At the ML-DFT (r2SCAN) level, Ta2PdGa3 in P63/mmc shows a shear modulus of 98 GPa.

At the ML-DFT (r2SCAN) level, monoclinic Sr₃Pd₃Si(100) in C2/m shows a work function of 2.48 eV.

According to ML-DFT (r2SCAN), Nb3Te on AlAs(110) has an interface energy of 0.84 J/m².

According to ML-DFT (r2SCAN), a-Co₀.₅₇Cu₀.₁₄P₀.₂₉ (remark: a learned potential made the glass; the modulus is about 15% above a fully relaxed glass's) has a Young's modulus of 155 GPa.

According to ML-r2SCAN+rVV10, amorphous Al61B39 oxynitride with 38% N (remark: a learned potential made the glass) has a density of 2.75 g/cm³.

According to ML-DFT (r2SCAN), tetragonal SrMg₆Ga₂ in P4/mmm has a shear modulus of 26.4 GPa.

According to ML-r2SCAN+rVV10, amorphous Hf53Y23Si13Al11 oxide (remark: a learned potential made the glass) has a formation energy of -3.62 eV/atom.

At the ML-DFT (r2SCAN) level, melt-quenched amorphous Ge₀.₂₁Sb₀.₁₇Se₀.₆₂ (remark: a learned potential made the glass) shows a static dielectric constant of 13.9.

At the ML-r2SCAN+rVV10, without spin-orbit coupling, averaged at 300 K, over all directions level, CuMgV2O7 in P2/c shows a mean hole mass of 15.2 mₑ.

At the ML-DFT (r2SCAN) level, trigonal Hg₂Zn₃Te₅ in P3₂21 shows an electronic permittivity by r2SCAN of 10.3.

According to ML-DFT (r2SCAN), tetragonal SrRuO(O₂)₂ in P4/mcc has a hole mass of 4.7 m_e.

At the ML-DFT (r2SCAN) level, Pt3Rh on amorphous Al2O3 (remark: a learned potential made the glass; this method failed a lab check) shows an effective work function of 5.27 eV.